Estimated by a model fitted to DFT

{"compound": "Pm-3m SmRh(100) on Pa-3 MgTe2(100)", "method": "estimated r²SCAN+rVV10", "remark": "this method failed a lab check: work of separation", "work of separation [J/m²]": 2.38}
{"compound": "I4/mmm Bi2O2Se(103) on Fd-3m ZnGa2O4(110)", "method": "estimated r²SCAN+rVV10", "work of separation [J/m²]": 1.18}
{"compound": "Cmcm ZrGe2(010) on P63/mmc Ru(0001)", "method": "estimated r²SCAN+rVV10", "work of separation [J/m²]": 4.05}
{"compound": "Rh(001)/Si-terminated caesium chloride-type RuSi(111) interface", "method": "estimated r²SCAN+rVV10", "remark": "this method has passed no lab check, and failed one on pairs that react", "work of separation [J/m²]": 4.88}